Formula; Symmetry; Theory; Remark; Result
AgZn2InSe4; Cm; ML-hybrid DFT (HSE06); -; estimated minimum direct energy gap 0.88 eV
CsTm(SeO3)Cl2; P21/c; ML-DFT (r2SCAN); 4f levels left out; first-order pressure coefficient of the electronic gap -55 meV/GPa